Surrogate-model predictions for known or invented materials (not calculations):

We ran ML-DFT-r2SCAN on monoclinic Li7CaMn6Nb4O20 in P2/m and found that its minimum phonon thermal conductivity is 1.63 W/(m·K).

When tetragonal La2Zr2O7 in I41/a is calculated with ML-r²SCAN+U and HSE06, the highest longitudinal-optic (LO) polar mode frequency is 701 cm⁻¹.